Machine-learning estimates, not calculations

Y3Al5O12 in Ia-3d, vacancy-mediated Cl_O (V_O partner) carrying total charge +1, garnet / estimated HSE06 / migration enthalpy 3.71 eV
polar orthorhombic HfO2, Se on O's site next to Y on Hf's site / surrogate HSE06 (remark: shallow levels aren't counted) / ε(-1/-2) referenced to the valence band edge 5.88 eV